ML-r²SCAN predicts that silver copper sulfide (space group Cmcm) has a low-frequency dielectric constant of 13.9.

ML-PBE0 predicts that AlNdBaO4 (space group P212121) has a low-frequency dielectric constant of 17.6.

ML-r²SCAN predicts that C10H22PPt (space group P-1) has a low-frequency dielectric constant of 3.89.

ML-r2SCAN+D4 gives Te3SO8 (space group P-1) a low-frequency dielectric constant of 19.0.

ML-r2SCAN+rVV10 predicts that NiBa2F6 (space group P-4m2) has a low-frequency dielectric constant of 9.9.

ML-r2SCAN+U and HSE06 gives GeV4O10 (space group Amm2) a low-frequency dielectric constant of 27.6.

ML-r²SCAN predicts that Ca3Ga3NbSi2O14 (space group P321) has a low-frequency dielectric constant of 24.6.

ML-r2SCAN+U+rVV10 and HSE06 predicts that N4H6CoO6 (space group P21/c) has a low-frequency dielectric constant of 5.10.

ML-r²SCAN gives Sr2LaO3Br (space group P-3m1) a low-frequency dielectric constant of 13.1.

ML-r2SCANh gives Hg8Cu7PbO16 (space group C2/m) a low-frequency dielectric constant of 10.1.

ML-r²SCAN gives Al6Cd4O12S (space group P-1) a low-frequency dielectric constant of 7.0.

ML-r²SCAN gives GaMg2LaO5 (space group P1) a low-frequency dielectric constant of 20.2.

ML-r2SCAN and r2SCAN+rVV10 gives Ca2CdAs2 (space group Ibam) a low-frequency dielectric constant of 20.2.

ML-r2SCAN and PBEsol+U predicts that Lu2Te4O11 (space group P-1) has a low-frequency dielectric constant of 19.6.

ML-r²SCAN predicts that AcLaK2O4 (space group P2/m) has a low-frequency dielectric constant of 19.5.

ML-r²SCAN gives Li4BiScO6 (space group C2) a low-frequency dielectric constant of 20.2.